In place of calculations or measurements, all entries below give a machine-learned model's estimate of what the named method would yield. Some random noise has been added.

We report the surrogate HSE binding energy (positive if they attract) (between neutral defects) for a P-on-N substitution neighboring a S-on-N substitution in 2H-AlN as 1.0 eV.
Our surrogate HSE estimate of the binding energy Eb (positive = bound) for neutral pair from neutral constituents for a Br substitutional on Ge complexed with a Ca substitutional on Si in zinc blende SiGe (ordered alloy phase) is 3.71 eV.
For a system consisting of a pair made of a substitutional Sn impurity and a substitutional C impurity (Sn_Si–C_Si) in Si (elemental silicon), the surrogate HSE complex binding energy (positive = bound) for neutral pair from neutral constituents is 0.5 eV.
Estimated interstitial trapping energy for a single platinum interstitial attached to a monovacancy with two C substituted in its first shell in silicon-I (remark: all defects neutral) (surrogate HSE): 3.8 eV.
With surrogate r²SCAN+rVV10, the relaxed separation work for the Ca (111)-on-TiSi (210) interface carrying 5.5 atoms of chlorine per square nanometre (remark: this method has passed no lab check, and failed one on pairs that react) is 1.37 J/m².
